Rough figures, taken from calculations and perturbed at random.

The table lists the approximate r2SCAN+rVV10 with HSE06 band edges E<sub>v</sub>(film) - E<sub>v</sub>(substrate) for AgInS<sub>2</sub>(101) (I-42d)/Ca<sub>5</sub>P<sub>3</sub>O<sub>12</sub>F(11-20) (P6<sub>3</sub>/m) as 3.10 eV.
Approximate r2SCAN+rVV10 with HSE06 band edges predicts the E<sub>v</sub>(film) - E<sub>v</sub>(substrate) for Ba<sub>2</sub>In<sub>2</sub>O<sub>5</sub>(100) (Ima2)/PbSe(100) (Fm-3m) to be -0.29 eV.
Within approximate r2SCAN+rVV10 with HSE06 band edges, the E<sub>v</sub>(film) - E<sub>v</sub>(substrate) for InOF(100) (Fddd)/SiGe(110) (F-43m) comes to -3.72 eV.
For I4/mmm Bi2O2Se(101) on P-3m1 SnSe2(0001), the E<sub>v</sub>(film) - E<sub>v</sub>(substrate) at the approximate r2SCAN+rVV10 with HSE06 band edges level of theory is about 0.64 eV.
Checked the approximate r2SCAN+rVV10 with HSE06 band edges E<sub>v</sub>(film) - E<sub>v</sub>(substrate) for Bi<sub>2</sub>OS<sub>2</sub>(001) (P4/nmm)/AlInN<sub>2</sub>(100) (Pmc2<sub>1</sub>) [wurtzite (11-20)] and got about 0.7 eV.
We consider BaTiF<sub>6</sub>(10-10) (R-3m)/CdSe(11-20) (P6<sub>3</sub>mc), for which the approximate r2SCAN+rVV10 with HSE06 band edges E<sub>v</sub>(film) - E<sub>v</sub>(substrate) is about -4.7 eV.
For reference, the approximate r2SCAN+rVV10 with HSE06 band edges E<sub>v</sub>(film) - E<sub>v</sub>(substrate) for I41/amd TiO2(112) on Pm-3m SrTiO3(100) is -0.2 eV.
If approximate r2SCAN+rVV10 with HSE06 band edges is used for RbHgF<sub>3</sub>(110) (Pm-3m)/AlAs(110) (F-43m), the resulting E<sub>v</sub>(film) - E<sub>v</sub>(substrate) is about -1.40 eV.
When Sb<sub>2</sub>Se<sub>3</sub>(100) (Pnma)/LaOF(100) (P4/nmm) is treated with approximate r2SCAN+rVV10 with HSE06 band edges, the E<sub>v</sub>(film) - E<sub>v</sub>(substrate) is 2.09 eV.
At the approximate r2SCAN+rVV10 with HSE06 band edges level, the E<sub>v</sub>(film) - E<sub>v</sub>(substrate) for SiC<sub>2</sub>N<sub>4</sub>(110) (Pn-3m)/ZnGeP<sub>2</sub>(110) (I-42d) is -2.87 eV.
